ML estimates for possibly hypothetical materials.

ML-DFT (r2SCAN) run on BNH3F3 [Pbca], V_H^{0} defect, μ_H at the H-rich limit finished: ΔEf = 3.90 eV
ML-HSE06 + spin-orbit coupling run on In0.1875Al0.8125As/InAs0.4375P0.5625 on In0.625Al0.375As(001) (remark: this method failed a lab check) finished: conduction-band edge of the second layer above that of the first layer = -0.68 eV